However they are worded, all statements below give machine-learned estimates of the named method's results, not calculations or measurements. Some random noise has been added.

For the pair binding energy (neutral defects, isolated defects minus complex) of the In_Si–N_Si pair in Si, surrogate HSE06 yields 2.2 eV.
The bulk-to-interface segregation energy for an extra palladium atom between lattice sites at the interface between Mo and SiGe(100) (remark: an idealized interface), according to surrogate r²SCAN, is about -1.8 eV.
We report the surrogate r²SCAN interface segregation energy (lowest-energy interface site minus semiconductor bulk site) for nitrogen on the Si sublattice at the interface that Si(110) forms with HfMo2 (relaxed from COD 1522747) (remark: an idealized interface) as -2.9 eV.
Surrogate HSE06 predicts the binding energy Eb (neutral defects, positive = bound) for a Te atom occupying a N lattice site adjacent to a Bi atom occupying a N lattice site in gallium(III) nitride to be 0.1 eV.
Turning to an overlayer of Bi(0001) on MgB-ended MgB2(10-14) with 2.33 ML of boron at the buried interface (remark: this method has passed no lab check, and failed one on pairs that react), the surrogate r2SCAN+rVV10 separation energy per unit area (after relaxation, impurity kept on the side that minimizes the energy) amounts to about 0.44 J/m^2.
The value we adopt for the surrogate HSE06 complex binding energy (energy released on pairing) for neutral defects of a complex of substitutional Cr and substitutional Zr (CrGe–ZrGe) in diamond-cubic germanium is about 1.4 eV.
In surrogate HSE06, the binding energy of the complex (neutral defects, isolated defects minus complex) associated with a Pd–Ta defect pair (Pd_Ge–Taᵢ) in Ge (germanium) is 2.0 eV.
This section concerns tellurium at a site normally held by Si at the interface of Hf2Pd on Si(100) (remark: an idealized interface), whose segregation energy per dopant atom in surrogate r²SCAN is -2.4 eV.
With surrogate r²SCAN, the segregation energy (dopant energy at the best interface site minus that inside the semiconductor) for beryllium occupying one Si site at an interface site in the amorphous Y2Zr2O7/Si3Ge(001) stack (remark: an idealized interface; a learned potential made the glass) is -1.1 eV.
For Ru(0001) deposited over 6.9 atoms/nm² of aluminum on La2SiO5(-101) (remark: this method failed a lab check: a work of adhesion's change between two substrates), we find the surrogate r2SCAN+rVV10 interfacial work of separation to be 1.33 J/m^2.
Applied to the Ni–H complex (Ni_i–H_i) in alpha-aluminum(III) oxide, surrogate HSE06 gives the binding energy (positive if they attract) (between neutral defects) as 1.1 eV.
In surrogate HSE06, the E_bind (energy cost of separating the pair) for neutral defects associated with Ni on Si's site next to Re on Si's site in diamond cubic Si (Fd-3m) is 0.75 eV.
